Estimated by a model fitted to DFT

film of TbHg(100) on CaAg(111); ML-estimated r²SCAN+rVV10; work of separation 1.7 J/m²
film of beryllium(101̄0) on Mo₃Al₂C(100); ML-estimated r²SCAN+rVV10; work of separation 3.7 J/m²
film of Mn₅Ge₃(101̄0) on vanadium diboride (101̄1); ML-estimated r²SCAN+rVV10; work of separation 2.7 J/m²
film of PrMg(100) on potassium fluoride (100); ML-estimated r²SCAN+rVV10 (remark: this method failed a lab check: work of separation); work of separation 0.7 J/m²